ML estimates for materials that may not exist

| crystal | space group | theory | plasma frequency [eV] |
|---|---|---|---|
| CaAlSi | P-6m2 | ML-r2SCAN | 4.24 |